# A fitted model's guesses for possibly hypothetical materials (not calculations)

Calculations on the SrSnO₃/KTaO₃ heterojunction on a (001) KTaO₃ substrate with an ML model of a dielectric-dependent hybrid+SOC (remark: this method failed a lab check) yield a valence band discontinuity ΔEv (positive if higher in the first layer) of -0.44 eV. Calculations on the SrₓPb₁₋ₓSnO₃ (x = 0.5)/SrSnO₃ heterojunction on a (001) BiScO₃ substrate with an ML model of a dielectric-dependent hybrid+SOC (remark: this method failed a lab check) yield a valence band discontinuity ΔEv (positive if higher in the first layer) of 1.17 eV. Calculations on the β-(InₓGa₁₋ₓ)₂O₃ (x = 0.25)/β-AlInₓGa₁₋ₓO₃ (x = 0.25) heterojunction on a (010) β-Ga₂O₃ substrate with an ML model of a dielectric-dependent hybrid+SOC (remark: this method failed a lab check) yield a valence band discontinuity ΔEv (positive if higher in the first layer) of 0.11 eV. Calculations on the BiScO₃/AgTaO₃ heterojunction on a (001) KTaO₃ substrate with an ML model of a dielectric-dependent hybrid+SOC (remark: this method failed a lab check) yield a valence band discontinuity ΔEv (positive if higher in the first layer) of 0.20 eV.